Properties predicted by machine learning (not first-principles results)

With ML-r2SCAN meta-GGA, we obtain for Zn4OS3 (P2_1) a conduction-band effective mass of 0.21 m_0.
Calculations on non-crystalline 50.4Al2O3·20.5La2O3·29.1TiO2 with ML-r2SCAN with HSE06's shift (remark: a learned potential made the glass; this method failed a lab check) yield an estimated Tauc gap of 4.6 eV.